ML estimates for known or invented materials (not simulated directly).

SiCrSe (P4/nmm, #129)
functional: ML-HSE06
estimated energy gap: 0.00 eV

Ca4SnS5 (C2/m)
functional: ML-HSE06
estimated energy gap: 2.63 eV

PbMgCdF6 (P-31c)
functional: ML-HSE06
estimated energy gap: 5.60 eV

GaNa3Cs2O4 (P2_1/c, #14)
functional: ML-HSE06
estimated energy gap: 4.33 eV

AlPoCl (Pbca, #61)
functional: ML-HSE06+D3
estimated energy gap: 3.06 eV

Cu3Se2O8 (C222_1, #20)
functional: ML-HSE06
estimated energy gap: 2.56 eV

SrCaMgP2 (Cmc21)
functional: ML-HSE06
estimated energy gap: 1.73 eV

AgS2Br (P2_1/c, #14)
functional: ML-HSE06
estimated energy gap: 1.97 eV

Ag4Y3LaSr4Te9S3 (P-1, #2)
functional: ML-HSE06
estimated energy gap: 1.60 eV

Rb3UPu2Se6 (C2/m)
functional: ML-DD-RSH-CAM with spin-orbit coupling
estimated energy gap: 1.37 eV

Sn4Ca3Pr2 (P2_1/c, #14)
functional: ML-HSE06
remark: 4f levels left out
estimated energy gap: 0.00 eV

Cu3La7Te12 (P31m, #157)
functional: ML-HSE06
estimated energy gap: 1.27 eV

MoTlO2F3 (Imma, #74)
functional: ML-DD-RSH-CAM with spin-orbit coupling
estimated energy gap: 5.93 eV

Cu4Si2HI4B (P-3m1, #164)
functional: ML-HSE06+D3
estimated energy gap: 1.11 eV

MnGaCl6 (C2)
functional: ML-HSE06
estimated energy gap: 1.51 eV

Ni2TeGe (Cmcm, #63)
functional: ML-HSE06
estimated energy gap: 0.00 eV